Surrogate-model predictions

surrogate r2SCAN predicts that the Cu interstitial, q = -1 in Y2O3 in Ia-3 (bixbyite) has a rate-limiting migration barrier of 1.2 eV.
ML-predicted HSE06 predicts that zinc in place of one silicon atom beside strontium in place of one silicon atom in HfSiO4 in I41/amd has a reaction energy gain for Sr_Si(0) + Zn_Si(-2) → Sr_Si–Zn_Si(-2) of 0.71 eV.
ML-estimated HSE06 predicts that the C_i-Fe_i pair in diamond-cubic Ge in Fd-3m (remark: shallow levels aren't counted) has a +1/0 thermodynamic level (from VBM) of 0.18 eV.
ML-estimated HSE06 predicts that the nearest-neighbour pair of substitutional N on the C site and an extra Cu atom between lattice sites in 4H-SiC has a binding energy of the +2 complex of -0.45 eV.
surrogate HSE06 predicts that P substituting for Ga beside In on the Ga site in zinc-blende GaP (remark: shallow levels aren't counted) has a thermodynamic charge transition level (+2/+1) from the valence band of 1.03 eV.
surrogate HSE06 gives Ba on the Mg site next to an extra, interstitial Cu atom in rock-salt MgO an association energy for Ba_Mg(+1) + Cu_i(+2) → Ba_Mg–Cu_i(+3) of -0.2 eV.
ML-estimated HSE06 predicts that a nearest-neighbor pair of Ca at an Al site and a Be_Al substitution in α-Al2O3 has a defect-pair binding energy for Be_Al(-1) + Ca_Al(-1) → Be_Al–Ca_Al(-2) of -0.29 eV.
estimated r2SCAN gives the Sc_Si-V_Si pair in fluorite-type NiSi2 a rate-limiting migration barrier of 1.89 eV.
ML-HSE06 gives the first-neighbour pair formed by interstitial Mn and Ag occupying one Si site in diamond cubic Si in Fd-3m a pair binding energy for a Fermi level at mid-gap of 1.64 eV.
ML-predicted HSE06 predicts that the nearest-neighbour configuration of the O interstitial and an extra F atom between lattice sites in SiGe, ordered as zinc blende (the real alloy is random) has a binding energy of the pair in charge state -1 of 0.48 eV.
ML-predicted HSE06 predicts that the first-neighbour pair formed by substitutional Cl on the O site and Zn occupying one Sn site in cassiterite (SnO2) has a binding energy with the Fermi level at the valence band's top of 1.59 eV.
ML-HSE06 gives the P_B substitutional defect and the H interstitial side by side in cubic BN a binding energy (positive if they attract) (P_B(+2) + H_i(-1) → P_B–H_i(+1)) of 3.36 eV.
ML-predicted HSE06 gives a single O atom replacing N and the Mo_Ga substitutional defect on neighbouring sites in wurtzite GaN (remark: shallow levels aren't counted) a ε(+4/+3) measured down from the conduction band edge of 3.15 eV.
ML-estimated HSE06 gives the Sb_In-Fe_i complex in InGaZnO4 in P2/m (an ordered alloy) an energy gain upon Sb_In(+2) + Fe_i(+2) → Sb_In–Fe_i(+4) of -1.33 eV.
ML-HSE06 gives C occupying one O site with substitutional Y on the Si site as its nearest neighbour in alpha-quartz SiO2 in P3221 (remark: shallow levels aren't counted) a transition level above valence band (-1/-2) of 5.83 eV.
estimated HSE06 gives Ba interstitial with charge +2 in GeO2 in P3121 (α-quartz) a migration barrier of 0.44 eV.
estimated HSE06 predicts that B on Ti's site next to N on O's site in anatase TiO2 (remark: shallow levels aren't counted) has a +4/-2 level, VBM-referenced of 2.52 eV.
ML-predicted HSE06 predicts that Be on Ga's site next to Re on Ga's site in monoclinic Ga2O3 has a binding energy of the pair in charge state +2 of 1.32 eV.
ML-HSE06 gives an extra, interstitial Li atom paired with a Ni_i interstitial in molybdenite (MoS2) in P63/mmc an energy gain upon Li_i(+1) + Ni_i(+1) → Li_i–Ni_i(+2) of -0.44 eV.
ML-predicted HSE06 gives substitutional zirconium on the gallium sublattice next to a Li_i interstitial in zinc-blende GaAs a fixed-charge binding energy (q = 0) of 0.01 eV.
estimated HSE06 gives Be on In's site next to Ga on P's site in zinc-blende InP a binding energy (positive if they attract) (Be_In(-1) + Ga_P(+4) → Be_In–Ga_P(+3)) of 1.99 eV.
ML-predicted r2SCAN predicts that diffusing Ge interstitials [0] in bulk 2H-WSe2 has a long-range migration barrier of 1.03 eV.
ML-estimated HSE06 predicts that Ni on the In site next to a vacant As site in In0.5Ga0.5As, with In and Ga in alternate (001) planes (the real alloy is mostly random) has an association energy for Ni_In(-1) + v_As(+1) → Ni_In–v_As(0) of 0.64 eV.
ML-predicted HSE06 gives C on Hf's site next to interstitial H in polar orthorhombic HfO2 a binding energy of the -1 complex of 2.66 eV.
surrogate r2SCAN predicts that N_Ni bound to a nearest-neighbour Ni vacancy in Ni (fcc) has an energy barrier for diffusion (excluding formation) of 1.26 eV.
ML-estimated HSE06 gives Sb substituting for Ce beside C replacing a Ce atom in fluorite CeO2 (remark: shallow levels aren't counted) a transition level above valence band (+2/+1) of 0.81 eV.
ML-predicted HSE06 predicts that Zr on the Si sublattice next to an extra C atom between lattice sites in β-Si3N4 in P63/m has a binding energy (Fermi level at the conduction band's bottom) of -0.42 eV.
ML-estimated HSE06 gives a complex of substitutional oxygen on the carbon sublattice and a copper atom at an interstitial site in cubic diamond (C) (remark: shallow levels aren't counted) a E(0/-1) − E_VBM of 3.2 eV.
ML-predicted HSE06 gives one C atom in place of a host O atom as a nearest neighbour of substitutional N on the O site in hexagonal La2O3 an energy lowering upon pairing, C_O(+6) + N_O(+1) → C_O–N_O(+7) of 0.48 eV.
ML-r2SCAN predicts that Br_int(+1) in zircon, ZrSiO4 has a diffusion barrier of 0.27 eV.
estimated HSE06 predicts that Ta in interstitial configuration carrying total charge +3 in HfZrO4 in Pc (ordered ferroelectric) has a hopping barrier for long-range diffusion of 2.36 eV.
ML-predicted HSE06 predicts that Nb at an Al site next to a N vacancy in wurtzite AlN in P63mc (remark: shallow levels aren't counted) has a ε(+3/+2) measured down from the conduction band edge of 3.75 eV.